All values below are estimates from a machine-learned model of what the named method would give, not calculations or measurements. Some random noise has been added.

We report the estimated HSE06 binding energy (positive if they attract) (between neutral defects) for a copper–tellurium defect pair (Cu(i)–Te(Ge)) in diamond-cubic germanium as 0.2 eV.
Next is α-Ge containing interstitial Zr attached to the vacancy-centred BiV cluster, where estimated HSE06 puts the interstitial binding energy (relative to the existing neutral cluster and a distant neutral interstitial, positive if bound) at 2.9 eV.
At the estimated HSE06 level, the pair stabilization energy (energy saved by combining two neutral defects into a neutral complex) for As substituting for W and an added W atom on top of the layer on neighbouring sites in WS₂ monolayer is 2.9 eV.
For the Eb (neutral pair from neutral constituents, positive = bound) for the complex formed by the Pt interstitial and the Zr self-interstitial in baddeleyite (ZrO2), the estimated HSE06 value is -0.03 eV.
Checked the estimated HSE06 pairing energy for neutral defects (> 0 is attractive) for zirconium incorporated on the silicon sublattice paired with bromine incorporated on the silicon sublattice in zincblende SiGe (atomically ordered alloy) and got about 0.8 eV.
The binding energy (positive if they attract) (between neutral defects) obtained with estimated HSE06 for Y on the Si site adjacent to Ru on the Si site (Y_{Si}–Ru_{Si}) in zincblende SiGe (ordered alloy) is 1.1 eV.
Modelling the Ag(111)/VN(001) stack with 8.4 Cr atoms per square nanometre between the layers (remark: this method has passed no lab check, and failed one on pairs that react) with estimated r2SCAN+rVV10, one finds that the relaxed adhesion energy (work per area to split the interface, minimized over which surface keeps the impurity) is 2.9 J/m².
For one Sc atom in an interstitial position at the interface between NiSi₂ and SiGe(110) (remark: an idealized interface), the segregation energy (negative when the best interface site is more stable than a site inside the semiconductor) expected from estimated r²SCAN is -2.2 eV.
The interfacial work of separation (both surfaces relaxed, impurity retained by the one that binds it more strongly) for the W(110)/WO₂(111) interface after the addition of Ti at a dose of 5.5e14 cm^-2 (remark: this method has passed no lab check, and failed one on pairs that react), according to estimated r2SCAN+rVV10, is about 3.1 J/m².
Estimated solute segregation energy (energy with the dopant at its preferred interface site less that with it in the semiconductor) for Mg on the Si sublattice at an interface site in the NbAu₂/Si(111) stack (remark: an idealized interface) (estimated r²SCAN): -2.8 eV.
